Estimates for ideal, clean interfaces

With ML-predicted r2SCAN+rVV10, we obtain for Cu2SnTe3(101)/Cu2MgSiS4(010) (remark: this method failed a lab check: work of separation) a work per unit area to separate the interface into two free surfaces of 0.58 J/m2.